Rough figures, taken from calculations and perturbed at random

monoclinic HfO2 (space group P21/c), Li_i defect with the N-on-O substitution as its nearest neighbour
functional: approximate HSE06
complex binding energy, N_O(+2) + Li_i(+1) → N_O–Li_i(+3): -0.84 eV